Machine-learning estimates, not calculations

Compound & Space group & Case & Method & Remark & Result \\
\hline
wurtzite aluminum nitride & - & phosphorus-germanium pair (P$_\text{Al}$–Ge$_\text{Al}$) & ML-predicted HSE06 hybrid DFT & shallow levels aren't counted & transition level ε(3+/1+) measured from the VBM 3.2 eV \\
wurtzite zinc oxide & - & copper-titanium pair (Cu$_\text{i}$–Ti$_\text{Zn}$) & ML-HSE06 hybrid DFT & shallow levels aren't counted & transition level ε(2+/1+) measured from the VBM 2.25 eV \\
monoclinic ZrO2 & P21/c & As on Zr's site next to Si on Zr's site & ML-predicted HSE06 hybrid DFT & shallow levels aren't counted & transition level ε(2+/1+) measured down from the CBM 4.58 eV \\
zinc-blende ZnS & F-43m & Ag on Zn's site next to N on S's site & ML-estimated HSE06 hybrid DFT & - & complex binding energy (Ag$_\text{Zn}^{0}$ + N$_\text{S}^{1-}$ ⇌ (Ag$_\text{Zn}$-N$_\text{S}$)$^{1-}$, positive if bound) 0.42 eV \\
monoclinic HfO2 & P21/c & Ca on Hf's site next to interstitial Co & ML-predicted HSE06 hybrid DFT & shallow levels aren't counted & transition level ε(2+/1+) measured from the VBM 0.17 eV \\
bixbyite In2O3 & Ia-3 & Na on In's site next to a vacancy of In & estimated HSE06 hybrid DFT & - & complex binding energy (Na$_\text{In}^{1-}$ + Va$_\text{In}^{0}$ ⇌ (Na$_\text{In}$-Va$_\text{In}$)$^{1-}$, positive if bound) 1.41 eV \\
hexagonal lanthanum oxide & P$\bar{3}$m1, no. 164 & fluorine-phosphorus pair (F$_\text{i}$–P$_\text{O}$) & ML-predicted HSE06 hybrid DFT & - & complex binding energy (P$_\text{O}^{1+}$ + F$_\text{i}^{1-}$ ⇌ (P$_\text{O}$-F$_\text{i}$)$^{0}$, positive if bound) 1.19 eV \\
α-alumina & - & manganese-molybdenum pair (Mn$_\text{i}$–Mo$_\text{Al}$) & ML-predicted HSE06 hybrid DFT & - & complex binding energy (Mo$_\text{Al}^{0}$ + Mn$_\text{i}^{1+}$ ⇌ (Mo$_\text{Al}$-Mn$_\text{i}$)$^{1+}$, positive if bound) 1.06 eV \\
rutile tin dioxide & P4$_2$/mnm, no. 136 & silicon-calcium pair (Si$_\text{Sn}$–Ca$_\text{Sn}$) & ML-estimated HSE06 hybrid DFT & - & complex binding energy (Ca$_\text{Sn}^{0}$ + Si$_\text{Sn}^{0}$ ⇌ (Ca$_\text{Sn}$-Si$_\text{Sn}$)$^{0}$, positive if bound) 1.09 eV \\
garnet YAG & - & molybdenum interstitial migration, q=+2 & ML-HSE06 hybrid DFT & - & migration barrier 1.26 eV \\
hafnon (hafnium silicate) & - & vacancy-lanthanum pair (Va$_\text{O}$–La$_\text{Hf}$) & surrogate HSE06 hybrid DFT & shallow levels aren't counted & transition level ε(1-/2-) measured from the VBM 6.66 eV \\
4H-silicon carbide & - & interstitial hydrogen atom complexed with a vanadium dopant on a carbon site & ML-estimated HSE06 hybrid DFT & - & complex binding energy (neutral defects, positive if bound) 2.33 eV \\
wurtzite GaN & P63mc & Ba on Ga's site next to F on N's site & ML-estimated HSE06 hybrid DFT & - & complex binding energy (Ba$_\text{Ga}^{1-}$ + F$_\text{N}^{2+}$ ⇌ (Ba$_\text{Ga}$-F$_\text{N}$)$^{1+}$, positive if bound) 2.18 eV \\
argutite (germanium dioxide) & - & manganese-zirconium pair (Mn$_\text{i}$–Zr$_\text{Ge}$) & estimated HSE06 hybrid DFT & shallow levels aren't counted & transition level ε(1+/0) measured from the VBM 3.19 eV \\
β-gallium oxide & C2/m, no. 12 & fluorine-tantalum pair (F$_\text{i}$–Ta$_\text{Ga}$) & ML-predicted HSE06 hybrid DFT & - & complex binding energy (neutral defects, positive if bound) 3.3 eV \\
alpha-quartz silica & P3$_2$21, no. 154 & zirconium-silver pair (Zr$_\text{Si}$–Ag$_\text{Si}$) & surrogate HSE06 hybrid DFT & shallow levels aren't counted & transition level ε(1+/0) measured from the VBM 0.67 eV \\